Estimates for ideal, clean interfaces

compound & theory & remark & work of separation [J/m2] \\
\hline
P63/mmc MnSb(10-10) on I4/mmm CaO2(001) & ML-estimated r²SCAN+rVV10 & this method failed a lab check: work of separation & 1.1 \\